Estimates, from a fitted model

# ML-estimated energy gap [electronvolts]; ML-estimated formation energy [eV/at.]
CoVSbO$_5$ 1.94, -1.87
Rb$_2$CdGe$_2$Se$_6$ 2.17, -0.79
Ga$_3$LiTe$_5$ 1.65, -0.58
HgGa0.1In1.9Te4 (I-4) 1.01, -0.35
Ga$_2$Hg$_2$Se$_2$S$_3$ 2.02, -0.59
Ba2YNa5S6 3.37, -1.81
WCs$_3$ClO$_4$ 4.95, -2.29
KGe$_2$BiC$_3$O$_9$ 3.58, -1.50
CrBi2Cl2O11 2.95, -0.67
LaCs$_2$Cl$_5$ 6.98, -2.56
Cs$_3$Sb$_{0.33}$Bi$_{1.67}$Cl$_9$ 2.98, -1.62
N1.6Br0.4Sn 1.88, -0.03
In$_2$Zn$_2$Te$_5$ 1.55, -0.48
MgLi$_2$Si$_3$Se$_8$ (Fd$\bar{3}$m, No. 227) 2.54, -0.88
BiKAs$_2$Se$_6$ 1.18, -0.39
NbO$_{0.89}$N$_{0.97}$Li$_{0.03}$ 2.09, -1.90
CuAlLa$_3$Te$_7$ 1.19, -1.32
La$_3$CsO$_5$ 4.96, -3.35
Ba2AuI7 1.71, -1.24
AgAl$_3$Te$_5$ 2.30, -0.54
HoCaO$_3$ 5.04, -3.42
Ga1.65Cu0.51S2.49 2.47, -0.87
LaS3Y 2.29, -2.42
Sr$_3$Ho$_2$P$_4$S$_{16}$ 3.14, -1.33
SmCsTe$_2$ 2.24, -1.62
FeOCl0.7I0.3 2.13, -1.31
AgBiS$_{1.69}$Se$_{0.31}$ 0.83, -0.27
Zn$_{0.87}$Ga$_{0.13}$P$_{0.7}$S$_{0.3}$ 1.74, -0.54
ZnSr$_2$O$_3$ (P$\bar{3}$m1, No. 164) 4.18, -2.66
SnRb$_4$Br$_6$ 3.52, -1.67
RbLi2CrRuO5 1.09, -1.93
Cs0.8Rb0.2HgCl3 3.24, -1.42